Properties predicted by machine learning (not simulated directly):

With ML-r2SCAN+rVV10, we obtain for a Ba4As2O(101)/Zn2SnO4(101) [spinel (111)] junction (remark: this method failed a lab check) a work of separation per unit area of 2.06 J m-2.
With ML-r2SCAN+rVV10, we obtain for amorphous titanium silicon oxide (Ti0.65Si0.35O2) (remark: a learned potential made the glass) a density (d) of 3.18 g/cm³.
Calculations on Ti4TaAl5 (Pmmm) with ML-r2SCAN yield an estimated energy gap of 0.00 eV.
With ML-r2SCAN, we obtain for Gd5As2O10I (No. 12) an ε(0) of 19.5.
With ML-r2SCAN, quasi-harmonic to first order, we obtain for Na5Tb4Si4O16F (No. 82) a direction-averaged linear expansion coefficient αL(300 K) computed with the r2SCAN functional of 10.4 ppm/°C.
Calculations on Ga replacing Sn (Ga_Sn) in lanthanum silver tin selenide (LaAgSnSe3) (No. 11) with ML-r2SCAN+rVV10 with HSE06 band edges (remark: further charges may be stable) yield a charge-state transition level (-1/0) referenced to the VBM of 0.55 eV.
Calculations on the β-Ga1.75In0.25O3/β-AlGaO3 heterojunction, (010) orientation, at the in-plane lattice constant of β-Al1.5In0.25Ga0.25O3 with an ML model of a dielectric-dependent hybrid+SOC (remark: this method failed a lab check) yield a ΔEv (β-In0.25Ga1.75O3 relative to β-AlGaO3) of 0.02 eV.
With ML-r2SCAN, we obtain for the (012) surface of Bi3AuO6 (P2/m) an E_vac − E_VBM of 5.55 eV.